Properties predicted by machine learning for possibly hypothetical materials (not simulated directly).

- orthorhombic F8Li2PdRh in Cmmm: ML-hybrid DFT (HSE06) predicted VBM–CBM gap 1.98 eV
- Zr2GaN in P63/mmc, (10-10) surface: an ML model of the study of adsorption in HSE06 (starting from r²SCAN's structures) ΔE_ads(CO) at the HSE06 level -1.43 eV
- Zr2Co3Ir in R-3m, (01-12) surface: ML-DFT (r2SCAN) E_vac − EF 3.99 eV
- monoclinic NiO8Zn7 in Cm, one nickel and one zinc atom with their lattice sites swapped, charge: 0: ML-DFT (r2SCAN) formation energy of a pair of neighbouring anti-site defects 0.15 eV
- a-Zn0.7La0.3O0.84N0.21 on WSe2 monolayer: ML-r²SCAN with hybrid band edges (remark: a learned potential made the glass; this method failed a lab check) barrier height for electrons going from the semiconductor to the insulator 1.12 eV
- tetragonal Ba2Mo3RhSb4 in P4/nmm: ML-DFT (r2SCAN) ωp 2.73 eV
- monoclinic AsCeNaO5 in C2/c: ML-DFT (r2SCAN) predicted VBM–CBM gap 2.32 eV
- monoclinic Ag6Ba4Ge3PdS13 in Cc: ML-DFT (r2SCAN) predicted VBM–CBM gap 1.09 eV
- lanthanum in hexagonal close-packed cobalt at 700 K: ML-DFT (r2SCAN) free energy change per solute atom on segregation from the bulk to grain boundaries -1.80 eV
- tetragonal BaFe2S4 in I422, one iron and one barium atom with their lattice sites swapped, charge: 0: ML-DFT (r2SCAN) formation energy of a pair of neighbouring anti-site defects 4.67 eV
- triclinic Cr2N4O14Pb in P-1: ML-r²SCAN+U valence-band hole effective mass 7.4 m0
- junction between KNbO3 and SrHfO3, coherently strained to (001)-oriented SrZr0.25Sn0.75O3: an ML model of a dielectric-dependent hybrid+SOC (remark: this method failed a lab check) barrier height for holes going from the first layer to the second layer 0.60 eV
- Ta2Zn2Si2Sn3O17 in P21: ML-DFT (r2SCAN) ε(0) 14.8
- hexagonal Hf in P63/mmc, single molybdenum impurity atom: ML-DFT (r2SCAN) heat of solution ΔH_sol from the pure element 1.16 eV
- MgPSe3(0001)/HgCdTe2(100) [zincblende (110)] heterojunction, fit 2: ML-r²SCAN+rVV10 with HSE06 band edges barrier height for holes going from the film to the substrate -1.47 eV
- film of Sb(0001) on TiSi-terminated Mn5Si3-structured Ti5Si3(0001): ML-r²SCAN+rVV10 (remark: this method failed a lab check) work of separation 1.43 J/m^2
- orthorhombic AsBa4KO2RbSb in Pmma: ML-hybrid DFT (HSE06) optical dielectric constant 5.92
- rhombohedral La(HCO2)3 in R3m: ML-DFT (r2SCAN) valence-band hole effective mass 2.53 m0
- In0.5625Ga0.4375As0.8125Sb0.1875/Cd0.8125Mg0.1875Te on CdTe(001): ML-HSE06+SOC (remark: this method failed a lab check) barrier height for holes going from the first layer to the second layer 0.69 eV
- rhombohedral B3Be3F4NaO9Sr3 in R3m: ML-DFT (r2SCAN) valence-band hole effective mass 3.3 m0
- B1 HK: ML-hybrid DFT (HSE06) optical dielectric constant 2.53
- rhombohedral F6PbSr in R-3: ML-DFT (r2SCAN) optical dielectric constant 2.15
- trigonal CaO8P2Zn2(0001) slab in P-3: ML-DFT (r2SCAN) ionization potential 6.16 eV
- tetragonal Fe4S5 in P4/n: ML-r²SCAN+rVV10 me* 3.1 m0